At the ML-DFT (r2SCAN) level, Zr2Hf4C3As3 [C2/c] shows a plasma frequency of 3.45 eV.
At the ML-hybrid DFT (HSE06) level, the (011̄2) surface of CaCuO₂ [R3̄m] (from the bulk band edges) shows an ionization potential of 5.31 eV.
At the ML-DFT (r2SCAN) level, ZrTi₃Si₃N₉ [P2₁/m] shows an estimated band gap of 0.00 eV.
According to ML-r2SCAN+rVV10, K₂NaMg₃Sb₂P [P4/nmm] (evaluated at temperature T = 300 K) has an isotopically pure lattice thermal conductivity of 2.85 W/(m K).
According to ML-hybrid DFT (HSE06), an As-on-S antisite (AsS) in AgGa₂AsS₂ [I4̄m2] (remark: further charges may be stable) has a transition level above valence band (0/-1) of 1.02 eV.
According to ML-DFT (r2SCAN), a neutral Al vacancy in LuAl3C3 [Pbca] (Al-rich) has a defect formation energy of 4.21 eV.
According to ML-DFT (PBEsol), Mg2Cr3Ni7C4 [R3] has a resistivity at 300 K of 96 μΩ cm.
According to ML-r2SCAN+U, with HSE06's ε∞, CdMnTi₂O₆ [R3] has a static permittivity of 22.6.
At the ML-r2SCAN+rVV10 with HSE06 band edges level, Ta(110) on HfGeO4(001) (scheelite structure) shows an electron barrier of 1.85 eV.
According to ML-DFT (r2SCAN), a neutral missing In atom (VIn) in diindium selenide [P3̄m1] (In-rich limit) has a defect formation energy of 0.26 eV.
At the ML-DFT (r2SCAN) level, the a-SiO₂/a-HfO₂ interface with Ac–Tl oxide interlayer (cation ratio 50:50, total cation dose 3.6×10¹⁴ cm⁻²) (remark: a learned potential made the glass; this method failed a lab check; the HfO2 is largely crystalline) shows a threshold shift of -0.909 V.
At the ML-r2SCAN+rVV10 with HSE06 band edges level, hexagonal Tc(0001) on top of cubic BaSnO₃(100) (remark: this method failed a lab check) shows an electron barrier of -0.48 eV.
At the ML-DFT (r2SCAN) level, RuCrGeO₆ [P1] shows an energy of formation of -1.71 eV per atom.
According to ML-DFT (r2SCAN), the (010) surface of MgScTaTi2FeO10 [Pbcm] has an ionization potential of 4.13 eV.
According to ML-DFT (r2SCAN), the Sc₃In/SiGe(100) interface has an interface energy of -1.10 J/m².
At the ML-r2SCANh level, LaHgO₂ [R3̄m] shows an electronic permittivity of 4.40.